Estimates from a network trained on simulations for known or invented materials

We ran ML-r²SCAN+rVV10 on the ZnGa$_2$O$_4$(110) [Fd$\bar{3}$m]/Na$_3$OCl(100) [Pm$\bar{3}$m] interface (remark: this method failed a lab check) and found that its interface separation energy is 1.7 J/m2.
When P21/c Ba3P14(010) on P-4m2 AlInP2(112) [zincblende (110)] is calculated with ML-r²SCAN+rVV10 (remark: this method failed a lab check), the interface separation energy is 0.6 J/m2.
When F-43m GaP(110) on P-31m InSiTe3(0001) is calculated with ML-r²SCAN+rVV10 (remark: this method failed a lab check), the interface separation energy is 0.3 J/m2.
When P42/mnm MoO2(100) on Cc Cu2SnS3(010), fit 2 is calculated with ML-r²SCAN+rVV10 (remark: this method failed a lab check), the interface separation energy is 0.6 J/m2.
When the Ag$_2$F(10$\bar{1}$0) [P$\bar{3}$m1]/NbAs(103) [I4$_1$md] interface is calculated with ML-r²SCAN+rVV10 (remark: this method failed a lab check), the interface separation energy is 1.7 J/m2.
We ran ML-r²SCAN+rVV10 on the LaRh(111) [Cmcm]/W$_5$Si$_3$(101) [I4/mcm] interface (remark: this method failed a lab check) and found that its interface separation energy is 3.3 J/m2.
We ran ML-r²SCAN+rVV10 on the VN(100) [Fm$\bar{3}$m]/Gd$_3$BiO$_3$(100) [C2/m] interface (remark: this method failed a lab check) and found that its interface separation energy is 1.2 J/m2.
We ran ML-r²SCAN+rVV10 on Pm-3m SrZrO3(110) on Fd-3m MgSc2S4(110), fit 2 (remark: this method failed a lab check) and found that its interface separation energy is 1.3 J/m2.
We ran ML-r²SCAN+rVV10 on the ZnTe(111)A [F$\bar{4}$3m]/C(0001) [P6$_3$/mmc] interface (remark: this method failed a lab check) and found that its interface separation energy is 0.3 J/m2.
When the Mo$_3$Al$_2$C(110) [P4$_1$32]/Pd$_2$Si(10$\bar{1}$1) [P$\bar{6}$2m] interface, lattice match 2 is calculated with ML-r²SCAN+rVV10 (remark: this method failed a lab check), the interface separation energy is 3.6 J/m2.
When P-6m2 MoP(10-11) on R-3m BaGeF6(11-20) is calculated with ML-r²SCAN+rVV10 (remark: this method failed a lab check), the interface separation energy is 0.5 J/m2.
When the Co$_2$Si(101) [Pnma]/Y$_2$C$_3$(110) [I$\bar{4}$3d] interface is calculated with ML-r²SCAN+rVV10 (remark: this method failed a lab check), the interface separation energy is 3.2 J/m2.